Surrogate-model predictions

According to ML-predicted r2SCAN+rVV10, the L12 VIr₃(100)/cubic TiW(111) [bcc (111)] interface has a work of separation of 5.77 J/m².

At the ML-predicted r2SCAN+rVV10 level, the cubic Cu₃Au(111)/CsCl-type YbIn(100) interface shows a work of separation of 2.51 J/m².

At the ML-predicted r2SCAN+rVV10 level, the cubic ZrIr₃(111)/bcc Ta(110) interface shows a work of separation of 5.51 J/m².

At the ML-predicted r2SCAN+rVV10 level, the hexagonal TaSi₂(0001)/tetragonal TlInTe₂(110) interface (remark: this method failed a lab check: work of separation) shows a work of separation of 1.36 J/m².

At the ML-predicted r2SCAN+rVV10 level, I4/mcm Ta2Ni(110) on P63/mmc SrCuAs(0001) (remark: this method failed a lab check: work of separation) shows a work of separation of 1.25 J/m².

According to ML-predicted r2SCAN+rVV10, the orthorhombic PtGe(011)/fcc Au(110) interface has a work of separation of 2.11 J/m².

At the ML-predicted r2SCAN+rVV10 level, the orthorhombic BiTi₈O₇(010)/tetragonal MoSi₂(101) interface shows a work of separation of 2.02 J/m².

According to ML-predicted r2SCAN+rVV10, F-43m InAs(111)A on R-3m Ca2AsI(0001) has a work of separation of 0.54 J/m².